Crystal & Functional & Remark & Band offset VBM(SrSnO$_{3}$) − VBM(KTaO$_{3}$) [eV] \\
\hline
SrSnO3/KTaO3 on Ba0.5Ca0.5Hf0.75Ge0.25O3(001) & an ML model of a dielectric-dependent hybrid + spin-orbit coupling & this method failed a lab check & -0.53 \\